Machine-learning estimates, not calculations

* hexagonal La2O3, Al replacing a La atom paired with a B atom occupying a La site: surrogate HSE06 charge-neutral pair binding energy 0.35 eV
* zincblende Si0.5Ge0.5 [F-43m], pair made of a Si monovacancy and a vanadium substitutional on Ge, an ordered alloy: ML-estimated HSE06 hybrid DFT pair binding energy (energy released on pairing) for Fermi level at the valence band maximum 0.73 eV
* monoclinic ZrO2, 1NN complex of substitutional Hf on the Zr site with In on the Zr sublattice: surrogate HSE06 binding energy (positive if they attract) (between neutral defects) -0.02 eV
* ZB GaAs, F_As-Ga_As complex: estimated HSE06 binding energy (positive if they attract) (F_As(0) + Ga_As(-2) → F_As–Ga_As(-2)) 0.59 eV
* ZnTe [F-43m], yttrium substituting for zinc paired with a V_Te vacancy: ML-estimated HSE06 neutral-state association energy 0.78 eV
* monoclinic HfO2, interstitial O directly beside one Li atom in an interstitial position: ML-HSE06 (remark: shallow levels aren't counted) (+1/-1) level measured from the valence band maximum 2.12 eV
* zircon, ZrSiO4, empty O lattice site immediately neighbouring Mo substituting for Zr: ML-estimated HSE06 binding energy (positive if they attract) (Mo_Zr(+2) + v_O(+2) → Mo_Zr–v_O(+4)) -1.13 eV
* rutile SnO2, nearest-neighbour pair of W occupying one Sn site and the W-on-Sn substitution: surrogate HSE06 charge-conserving binding energy for W_Sn(+1) + W_Sn(+1) → W_Sn–W_Sn(+2) 0.29 eV
* zinc-blende BN, carbon at a nitrogen site next to calcium in place of one boron atom: estimated HSE06 binding energy (attraction positive) for C_N(-1) + Ca_B(-1) → C_N–Ca_B(-2) -1.73 eV
* wurtzite AlN, P on N's site next to interstitial Cl: ML-predicted HSE06 (remark: shallow levels aren't counted) energy of the +2/+1 transition below the conduction band bottom 4.94 eV
* cubic Sc2O3 [Ia-3], I substituting for O next to a Li_Sc substitution: estimated HSE06 (remark: shallow levels aren't counted) ε(+1/-1) above the valence band maximum 1.64 eV
* zinc-blende InP, first-neighbour pair formed by one Li atom in place of a host In atom and Nb on the In sublattice: estimated HSE06 (remark: shallow levels aren't counted) 0/-1 thermodynamic level (from VBM) 1.28 eV
* tetragonal GeO2, nearest-neighbor pair of Si in place of one O atom and Ag on the Ge site: surrogate HSE06 (remark: shallow levels aren't counted) ε(+3/+1) − E_V 1.77 eV
* 3C-SiC, +3 state of In interstitial: ML-predicted r2SCAN long-range migration barrier 2.85 eV
* bulk 2H-tungsten diselenide [#194], vanadium diffusing interstitially, q=+2: surrogate r²SCAN migration barrier 1.48 eV
* tetragonal SrTiO3 [I4/mcm], Ga_Ti substitution next to Sn on the Sr site: surrogate HSE06 fixed-charge binding energy for Ga_Ti(-1) + Sn_Sr(0) → Ga_Ti–Sn_Sr(-1) 0.02 eV
* zinc-blende GaP, Se_int(0): ML-r2SCAN energy barrier for diffusion (excluding formation) 1.04 eV
* cubic BAs, C on As's site next to Ga on B's site: estimated HSE06 binding energy (positive if they attract) (C_As(-1) + Ga_B(0) → C_As–Ga_B(-1)) 0.46 eV
* alpha-Al2O3, H at an interstitial site next to one Cu atom in an interstitial position: ML-estimated HSE06 fixed-charge binding energy for Cu_i(+1) + H_i(-1) → Cu_i–H_i(0) 1.27 eV
* α-quartz SiO2, Al occupying one Si site immediately neighbouring N at a site normally held by O: surrogate HSE06 binding energy in the neutral charge state 1.55 eV
* rhombohedral LaAlO3, extra, interstitial H atom beside a Co interstitial: ML-HSE06 binding energy (attraction positive) for Co_i(+1) + H_i(-1) → Co_i–H_i(0) 0.69 eV
* 2H-WS2 [P63/mmc], Ge_W substitution paired with a Ti atom occupying a W site: estimated HSE06 complex binding energy, Ge_W(0) + Ti_W(-1) → Ge_W–Ti_W(-1) 0.11 eV
* MgO, Cl_i in the +1 charge state, rock-salt: ML-r2SCAN rate-limiting migration barrier 1.47 eV
* diamond cubic Si [Fd-3m], Cu interstitial paired with a H atom at an interstitial site: estimated HSE06 neutral-state association energy 1.68 eV
* InGaAs2 [P-4m2], diffusing Pt interstitials, q = 0, ordered zinc-blende: surrogate HSE06 kinetic barrier to long-range diffusion 0.52 eV
* anatase TiO2, complex of substitutional silver on the titanium sublattice and substitutional niobium on the titanium sublattice: ML-predicted HSE06 binding energy (positive if they attract) (Ag_Ti(-3) + Nb_Ti(+1) → Ag_Ti–Nb_Ti(-2)) 0.35 eV
* cubic diamond (C), S on C's site next to interstitial O: ML-HSE06 (remark: shallow levels aren't counted) transition level above valence band (+2/0) 1.06 eV
* wurtzite GaN, S substituting for N and one Be atom in an interstitial position on neighbouring sites: surrogate HSE06 (remark: shallow levels aren't counted) transition level above valence band (+3/+1) 2.82 eV
* hafnon, HfSiO4, In_Hf substitution paired with magnesium at a silicon site: surrogate HSE06 (remark: shallow levels aren't counted) distance of the 0/-1 level below the conduction band 6.17 eV
* cuprite Cu2O, first-neighbour pair formed by Lu on the Cu sublattice and Sn on the Cu sublattice: ML-predicted HSE06 binding energy evaluated at the valence band's top -0.83 eV
* wurtzite BeO [P63mc], F on O's site next to Ta on Be's site: surrogate HSE06 binding energy when E_F lies at mid-gap -0.35 eV
* zinc-blende ZnSe, Mg on the Zn sublattice next to Al substituting for Zn: estimated HSE06 binding energy for Al_Zn(+1) + Mg_Zn(0) → Al_Zn–Mg_Zn(+1) 0.07 eV